Surrogate-model predictions

crystal & theory & interfacial work of separation [J/m^2] \\
\hline
DyH2 (110) (Fm-3m)/LaMg (100) (Pm-3m) interface & ML-r²SCAN+rVV10 & 1.4 \\
SrF2 (111) (Fm-3m)/Mg3Sb2 (0001) (P-3m1) interface & ML-r²SCAN+rVV10 & 0.51 \\